Formula	Theory	Remark	Ec(film) - Ec(substrate) [eV]
BAs (110)/Cs₂SnCl₆ (110) interface	ML-r2SCAN+rVV10 with HSE06 band edges	-	0.74
GaP (110)/Y₂Ti₂O₇ (100) interface	ML-r2SCAN+rVV10 with HSE06 band edges	-	0.52
TaRuSb (100)/BaCeO₃ (010) interface	ML-r2SCAN+rVV10 with HSE06 band edges	-	-0.29
ThO₂ (111)/BeO (101̄0) interface	ML-r2SCAN+rVV10 with HSE06 band edges	-	-3.13
BaWO₄ (001)/LaSeF (0001) interface	ML-r2SCAN+rVV10 with HSE06 band edges	-	0.71
Zr₃GeO₈ (001)/InAs (100) interface	ML-r2SCAN+rVV10 with HSE06 band edges	-	1.49
AlN (112̄0)/Ta₂O₅ (110) interface	ML-r2SCAN+rVV10 with HSE06 band edges	-	2.18
Fd-3m Y2Ti2O7(100) on R-3c GaBO3(10-11), fit 2	ML-r2SCAN+rVV10 with HSE06 band edges	-	-1.05
SrHfO₃ (010)/ZnTe (110) interface	ML-r2SCAN+rVV10 with HSE06 band edges	-	1.29
F-43m BP(110) on P42/mnm GeO2(100)	ML-r2SCAN+rVV10 with HSE06 band edges	-	1.19
Sb₂Te₂Se (0001)/KLuS₂ (101̄4) interface	ML-r2SCAN+rVV10 with HSE06 band edges	-	-2.35
F-43m BAs(110) on Pnma Sn2S3(101)	ML-r2SCAN+rVV10 with HSE06 band edges	-	0.76
ZnWO₄ (010)/BAs (110) interface	ML-r2SCAN+rVV10 with HSE06 band edges	-	-0.94
NdN (100)/SrSi₆N₈ (100) interface	ML-r2SCAN+rVV10 with HSE06 band edges	4f levels left out	-2.71
P41212 TeO2(101) on R-3m RbYS2(10-14)	ML-r2SCAN+rVV10 with HSE06 band edges	-	-0.48
Fdd2 PdF4(100) on C2/c CaGa4O7(100)	ML-r2SCAN+rVV10 with HSE06 band edges	-	-2.42
CaO (100)/Sb₂Te₃ (0001) interface	ML-r2SCAN+rVV10 with HSE06 band edges	-	4.34
HgI₂ (001)/AlP (110) interface	ML-r2SCAN+rVV10 with HSE06 band edges	-	-0.75
Fm-3m LuN(100) on P4mm BaTiO3(110)	ML-r2SCAN+rVV10 with HSE06 band edges	-	0.64
ε-GaSe (0001)/K₂PtS₂ (011) interface	ML-r2SCAN+rVV10 with HSE06 band edges	-	-1.71
R-3m LiCoO2(0001) on I41/a CaZnF4(001)	ML-r2SCAN+rVV10 with HSE06 band edges	-	1.13
P42/mbc PdSe(001) on C2/m Al2O3(100)	ML-r2SCAN+rVV10 with HSE06 band edges	-	-3.27
I-42d AgAlSe2(101) on C2/c CaAl4O7(110), fit 2	ML-r2SCAN+rVV10 with HSE06 band edges	-	-1.19
Mg₂Si (110)/SmSI (0001) interface	ML-r2SCAN+rVV10 with HSE06 band edges	4f levels left out	0.00
cubic ZnS (110)/NiWO₄ (010) interface	ML-r2SCAN+rVV10 with HSE06 band edges	-	0.61
P63mc CdBr2(0001) on Pa-3 PtP2(100), fit 2	ML-r2SCAN+rVV10 with HSE06 band edges	-	0.15
BaAu₂O₄ (100)/SrHfO₃ (010) interface	ML-r2SCAN+rVV10 with HSE06 band edges	-	-2.50
R-3 La4Ti3O12(0001) on I-42d CuBSe2(101)	ML-r2SCAN+rVV10 with HSE06 band edges	-	-0.30
GeSe (100)/SrTiO₃ (100) interface	ML-r2SCAN+rVV10 with HSE06 band edges	-	0.41
Gd₃NbO₇ (100)/cubic GaN (110) interface	ML-r2SCAN+rVV10 with HSE06 band edges	4f levels left out	-0.17
AgScO₂ (0001)/Cu₂CdSiTe₄ (001) interface	ML-r2SCAN+rVV10 with HSE06 band edges	-	2.07
KI (100)/Bi₂In₄S₉ (100) interface	ML-r2SCAN+rVV10 with HSE06 band edges	-	2.63